Estimates, from a fitted model

Columns: ML-estimated formation energy [eV/atom]; ML-estimated total thermal conductivity [W/(m K)]
Lu3 Si1 | -0.55 2.39
Al1 Co1 Fe2 [#221] | -0.25 26.1
Mg3 O10 Pr4 | -3.4 3.04
Cl7 Rb3 Ti1 [#127] | -2.1 0.61
Br6 Ge1 Na2 | -1.2 0.63
Sm2Pb2O7 | -2.3 1.82
In3 Rh2 | -0.48 33.7
Fe1 Rh2 Si1 | -0.59 31.7